Formula & Symmetry & Functional & Ionic permittivity \\
\hline
Gd2S7O16 & R-3 & ML-r²SCAN & 4.50 \\